# Predictions of a model fitted to DFT for possibly hypothetical materials (not simulated directly)

ML-r2SCAN gives triclinic TiAu8 (space group P-1, triclinic) an unscreened plasma frequency of 3.8 eV.
ML-r2SCAN predicts that La6ZnSn2Ge9 (space group I-42m) has an unscreened plasma frequency of 2.6 eV.
ML-r2SCAN gives hexagonal CoPd2Pt6 (space group P-6m2, hexagonal) an unscreened plasma frequency of 5.7 eV.
ML-r2SCAN predicts that tetragonal V2MoTi (space group P4/mmm, tetragonal) has an unscreened plasma frequency of 4.8 eV.
ML-r²SCAN+rVV10 predicts that orthorhombic Ru5PtTe12 (space group Pnc2, orthorhombic) has an unscreened plasma frequency of 1.4 eV.
ML-r2SCAN predicts that monoclinic Y3Mg3AlSi2 (space group C2/m, monoclinic) has an unscreened plasma frequency of 2.4 eV.
ML-r2SCAN gives tetragonal Pd5Pt4Ag (space group P4/mmm, tetragonal) an unscreened plasma frequency of 5.9 eV.
ML-r2SCAN gives tetragonal Y2CoPd3Si4 (space group P-4m2, tetragonal) an unscreened plasma frequency of 3.7 eV.
ML-r2SCAN gives trigonal In4Ga16Cu9Ni3 (space group P-31m, trigonal) an unscreened plasma frequency of 5.6 eV.
ML-r2SCAN gives orthorhombic Ti4NbC3N2 (space group Immm, orthorhombic) an unscreened plasma frequency of 5.7 eV.
ML-r2SCAN gives orthorhombic EuRhGa2 (space group Cmcm, orthorhombic) an unscreened plasma frequency of 3.8 eV.
ML-r2SCAN predicts that Nb6Si2Rh (space group P-62m) has an unscreened plasma frequency of 3.2 eV.